compound	space group	theory	ε$_s$
CsNaSi$_2$O$_5$	No. 14	ML-DFT-r2SCAN	6.31
Ba4PdP2	I-42d	ML-r²SCAN and r²SCAN+rVV10	26.9